Output of a DFT surrogate for materials that may not exist (not calculations):

compound & space group & system & theory & remark & result \\
\hline
LiAgMg10Hg16Te27 & R3m & - & ML-r2SCAN & - & formation energy -0.52 eV/atom \\
melt-quenched amorphous aluminum potassium magnesium oxide (K/(Al+K+Mg) = 0.29, Mg/(Al+K+Mg) = 0.19) & - & - & ML-r²SCAN+rVV10 & a learned potential made the glass & Young's modulus 72 GPa \\
V$_3$Si & P4$_2$/n & (001) surface plane & ML-PBEsol & - & work function 4.39 eV \\
Ag3TaS4 & P-43m & - & ML-r2SCAN & - & electronic permittivity by r2SCAN 4.48 \\
Ba2CuZn & P63/mmc & - & ML-r²SCAN+rVV10 & - & formation energy -0.09 eV/atom \\
Ca$_2$ScAu$_2$ & P4/mbm & - & ML-r2SCAN & - & plasma frequency 2.80 eV \\
melt-quenched amorphous Te-Zn (6 at.% Zn, balance Te) & - & - & ML-r²SCAN+rVV10 & a learned potential made the glass & Young's modulus 19.8 GPa \\
orthorhombic LaYbO$_3$ & Pnma & - & ML-r2SCAN & - & shear modulus 66 GPa \\
BaZn$_2$Si$_2$O$_7$ & Cmcm & - & ML-HSE06 & - & estimated band gap 5.26 eV \\
AlNbO$_4$ & C2/m & - & ML-r²SCAN+U and HSE06 & - & static dielectric constant 12.6 \\
melt-quenched amorphous lanthanum boron oxide (La$_{0.65}$B$_{0.35}$O$_{1.5}$) & - & - & ML-r²SCAN with HSE06's shift & a learned potential made the glass; this method failed a lab check & estimated Tauc gap 5.60 eV \\
Mg4TeS3 & Pm-3m & (210) surface, from the bulk band edges & ML-HSE06 & - & ionization potential 5.32 eV \\